# Surrogate-model predictions for known or invented materials

We ran ML-DFT (r2SCAN) on orthorhombic Al3Hg3Sb9Te3S4 (Pccm) and found that its formation energy from the elements is -0.36 eV/atom.
When KGe3P3 (Pbam) is calculated with ML-r²SCAN+rVV10, the formation energy from the elements is -0.27 eV/atom.
When trigonal Ba6Zn2CoPt (P321) is calculated with ML-DFT (r2SCAN), the formation energy from the elements is -0.17 eV/atom.
When triclinic Sc8V7WO32 (P1) is calculated with ML-DFT (r2SCAN), the formation energy from the elements is -3.09 eV/atom.
When CaHo2SnSe4 (I4/mmm) is calculated with ML-DFT (r2SCAN), the formation energy from the elements is -1.82 eV/atom.
We ran ML-DFT (PBEsol) on tetragonal ordered CrTe0.75Se0.25 (I-4m2) and found that its formation energy from the elements is 0.06 eV/atom.
We ran ML-DFT (r2SCAN) on K23In(CN2)12 (Cm) and found that its formation energy from the elements is -0.53 eV/atom.
We ran ML-DFT (r2SCAN) on MgTiO3 (R-3c) and found that its formation energy from the elements is -3.18 eV/atom.
When rhombohedral MgZn3TeSe3 (R3m) is calculated with ML-r²SCAN+rVV10, the formation energy from the elements is -0.89 eV/atom.
When tetragonal Nb3Ni9Ge4B5 (I-42m) is calculated with ML-DFT (r2SCAN), the formation energy from the elements is -0.39 eV/atom.
We ran ML-DFT (r2SCAN) on rhombohedral SrMg(SO4)2 (R-3) and found that its formation energy from the elements is -2.26 eV/atom.
We ran ML-DFT (r2SCAN) on cubic Y4MnNi (F-43m) and found that its formation energy from the elements is -0.11 eV/atom.